Machine-learning estimates, not calculations

Crystal & Symmetry & System & Method & Remark & Result \\
\hline
InGaZnO4 & P2/m & Ge at a site normally held by Zn paired with Zr occupying one Ga site at nearest-neighbour distance, an ordered alloy & ML-HSE06 & - & binding energy (positive if they attract) (Fermi level at the conduction band's bottom) -0.53 eV \\
polar orthorhombic HfO2 & - & C substituting for O paired with Te in place of one O atom & estimated HSE06 & - & binding energy (positive if they attract) (C_O(0) + Te_O(0) → C_O–Te_O(0)) 1.9 eV \\
wurtzite gallium(III) nitride & P6$_3$mc, hexagonal & complex formed by vanadium in an interstitial position and an As atom occupying a N lattice site & ML-predicted HSE06 & - & complex binding energy (energy released on pairing) for $\mathrm{As_{N}}^{0}$ + $\mathrm{vanadium_{i}}^{2+}$ -> ($\mathrm{As_{N}}$–$\mathrm{vanadium_{i}}$)$^{2+}$ 0.39 eV \\
SiC & P63mc & N_C–V_C complex in charge state 0, 4H & ML-predicted r2SCAN & - & migration barrier 3.82 eV \\
wurtzite BeO & P63mc & C_Be-Ca_Be complex & ML-estimated HSE06 & - & binding energy (positive if they attract) (between neutral defects) 0.79 eV \\
Si & - & Ni interstitial defect paired with a vanadium interstitial defect & ML-estimated HSE06 & - & Eb (energy released on pairing) for (Ni_i-vanadium_i) (q = +2) from Ni_i (q = 0) + vanadium_i (q = +2) 0.19 eV \\
α-quartz SiO2 & P3221 & F_i interstitial beside P on the O site & ML-estimated HSE06 & shallow levels aren't counted & transition level above valence band (+4/+2) 0.39 eV \\
ZrO2 & - & interstitial Al atom carrying total charge +3, monoclinic & ML-estimated r2SCAN & - & hopping barrier for long-range diffusion 2.19 eV \\
TiC & Fm-3m & Sn_C with a neighbouring V_C, rock-salt & ML-estimated r2SCAN & - & migration energy 5.32 eV \\
hexagonal BN & - & zinc replacing a boron atom next to interstitial hydrogen & ML-estimated HSE06 & - & binding energy associated with Zn_B(-1) + H_i(-1) → Zn_B–H_i(-2) -0.54 eV \\
zinc-blende CdTe & - & nearest-neighbor pair of the Te vacancy and F substituting for Te & ML-estimated HSE06 & shallow levels aren't counted & position of the +3/+1 level above the VBM 0.82 eV \\
AlAs & F-43m & O_i^0, zinc-blende & estimated HSE06 & - & rate-limiting migration barrier 2.22 eV \\
bixbyite Sc2O3 & - & Ca(i)^+2 & surrogate r2SCAN & - & migration enthalpy 1.83 eV \\
ZnTe & - & Al interstitial in charge state +1, zinc-blende & surrogate r2SCAN & - & migration barrier 1.03 eV \\
WSe2 & - & interstitial Zr atom [+1], bulk 2H & ML-estimated HSE06 & - & migration energy 1.82 eV \\
rock-salt MgO & - & interstitial Co atom with one Zr atom in place of a host Mg atom as its nearest neighbour & ML-estimated HSE06 & - & reaction energy gain for Zr_Mg(+2) + Co_i(+2) → Zr_Mg–Co_i(+4) -1.67 eV \\
bixbyite Y2O3 & - & single C atom replacing Y and the Cl_i defect on neighbouring sites & estimated HSE06 & - & E_B (neutral) 3.55 eV \\
zircon-type ZrSiO4 & - & Mo on Si's site next to interstitial Fe & ML-estimated HSE06 & shallow levels aren't counted & position of the +2/+1 level above the VBM 3.36 eV \\
CoSi2 & - & He in interstitial configuration, fluorite-type & ML-predicted r2SCAN & - & migration barrier 0.36 eV \\
ceria (cerium dioxide) & - & interstitial vanadium atom paired with an interstitial vanadium atom & surrogate HSE06 & shallow levels aren't counted & trap level Et − Ev (+4/+2) 2.26 eV \\
zircon-type HfSiO4 & - & nearest-neighbor pair of lanthanum on the hafnium site and iodine substituting for oxygen & ML-predicted HSE06 & shallow levels aren't counted & CBM-referenced depth of ε(+1/0) 6.15 eV \\
rhombohedral LaAlO3 & - & O vacancy paired with an extra, interstitial Co atom & ML-HSE06 & shallow levels aren't counted & transition level above valence band (+1/0) 4.5 eV \\
molybdenite (MoS2) & P63/mmc & nearest-neighbor pair of a Ti_Mo substitution and K in place of one Mo atom & ML-HSE06 & - & binding energy (positive if they attract) (between neutral defects) 1.32 eV \\
β-Si3N4 & - & C on Si's site next to interstitial Li & surrogate HSE06 & - & binding energy (positive if they attract) (C_Si(-2) + Li_i(+1) → C_Si–Li_i(-1)) 3.06 eV \\
C & Fd-3m & S_C-Cl_i complex & surrogate HSE06 & - & fixed-charge binding energy for S_C(-1) + Cl_i(-1) → S_C–Cl_i(-2) 2.6 eV \\
ZnSe & F-43m & Fe_Zn with a neighbouring V_Zn with charge -1, zinc-blende & estimated r2SCAN & - & diffusion barrier 1.37 eV \\
rhombohedral LiTaO3 & - & Se_O-V_O pair, q = 0 & ML-r2SCAN & - & migration barrier 3.43 eV \\
wurtzite ZnO & - & N interstitial carrying total charge -3 & estimated HSE06 & - & migration barrier 1.71 eV \\
cubic GaAs & - & C in place of one As atom next to substitutional P on the Ga sublattice & ML-estimated HSE06 & - & defect-pair binding energy for C_As(-1) + P_Ga(0) → C_As–P_Ga(-1) 0.2 eV \\
α-Al2O3 & - & interstitially diffusing S in charge state 0 & ML-estimated r2SCAN & - & activation energy for migration 1.5 eV \\
litharge-type SnO & - & Zr substituting for Sn beside N substituting for O & ML-HSE06 & - & binding energy (attraction positive) for N_O(-1) + Zr_Sn(0) + h⁺ → N_O–Zr_Sn(0) 0.21 eV \\
anatase (TiO2) & - & Mo_Ti-Ta_Ti complex & surrogate HSE06 & - & energy lowering upon pairing, Mo_Ti(0) + Ta_Ti(+1) → Mo_Ti–Ta_Ti(+1) -0.01 eV \\